Estimated by a model fitted to DFT

When TiSi₂ (001) (Cmcm) grown on orthorhombic NiGe (011) is calculated with surrogate r2SCAN+rVV10, the work of separation per unit area is 2.15 J m⁻². When kesterite-type Cu₂ZnSnS₄ (001) grown on tetragonal BaO₂ (001) is calculated with surrogate r2SCAN+rVV10, the work of separation per unit area is 0.76 J m⁻².